Estimated by a model fitted to DFT

At the estimated HSE06 hybrid DFT level, Si on Hf's site next to interstitial O in HfZrO4 (Pc) (an ordered alloy) (remark: shallow levels aren't counted) shows a (0/−2) level relative to the valence band maximum of 2.32 eV.